These calculated values have been blurred a little, so none is exact.

Entry for Se replacing Ge at site 2 of an amorphous Ti<sub>0.50</sub>(Si,Ge)0.50 film in contact with Si<sub>0.5</sub>Ge<sub>0.5</sub> (sample 2, coordination: 5 Ti, 2 Ge, 1 Si): approximate r²SCAN (VASP, relaxed) shift of the electron barrier = about -0.05 eV.
If you need the transition level above valence band (-1/-3) for substitutional N on the O site adjacent to substitutional C on the O site (N<sub>O</sub>–C<sub>O</sub>) in ferroelectric orthorhombic HfO<sub>2</sub>, approximate r2SCAN gives 3.3 eV.
For the interface between HfSi<sub>2</sub> and Si(111), with F segregation (remark: this method failed its lab check), approximate r²SCAN with HSE06 band edges gives the electron barrier as 0.54 eV.
The hole barrier from the lower sheet into the upper that approximate r²SCAN+rVV10 with HSE06 band edges assigns to a vertical WS<sub>2</sub>/GaS heterostructure of monolayers (remark: this method failed a lab check: barrier for holes) is about -1.43 eV.
With approximate HSE06, the binding energy (positive if they attract) (between neutral defects) for N on O's site next to Nb on Hf's site in monoclinic HfO2 (P21/c) is about 3.0 eV.
The approximate HSE06 number for the binding energy (positive if they attract) (between neutral defects) of C at an interstitial site adjacent to C at an interstitial site (C<sub>i</sub>–C<sub>i</sub>) in diamond cubic Si (Fd-3m) is 3.1 eV.
Property: segregation energy per defect; system: a Σ11(113) grain boundary in Cu with S in hole 2 and O for its tight atom, in a 2-fold cell; approximate r²SCAN (Ansatz, on a learned potential's structure, coarse mesh) value: about -0.2 eV.
The approximate HSE06+SOC value of the electron barrier from the first layer into the second for GaAs0.4375Sb0.5625/Al0.1875Ga0.8125Sb on InAs0.5P0.5(001) is 0.54 eV.
Property: transition level above valence band (+1/0); system: a Ga vacancy adjacent to an As vacancy (V<sub>Ga</sub>–V<sub>As</sub>) in ZB GaAs; approximate HSE06 value: about 0.07 eV.
